Neural-network predictions for possibly hypothetical materials (not first-principles results)

According to ML-r2SCAN+rVV10 with HSE06 band edges, P42/mnm GeO2(100) on P-4m2 HgCdTe2(001) [zincblende (100)] has a valence band discontinuity ΔEv (positive if higher in GeO2) of -3.82 eV.

According to ML-r2SCAN on a learned potential's paths, Si vacancy (v_{Si}) diffusion in triclinic MoSi3 (P-1, triclinic) (path: the easiest) has a migration barrier of 0.42 eV.

According to ML-HSE06, the (310) orthorhombic Cs4RaNiO4 surface (Cmc2_1, orthorhombic) (from the bulk band edges) has an ionization potential of 2.56 eV.

At the ML-r2SCAN with HSE06 band edges level, Mn on Ga's site in GaAlN2 (I-42d) (remark: further charges may be stable) shows a (+1/0) donor level above the valence band of 1.58 eV.